Properties predicted by machine learning for real and hypothetical materials (not simulated directly):

According to ML-PBE0, C7H5Br2O2Re (space group P21/m) has a low-frequency dielectric constant of 4.1.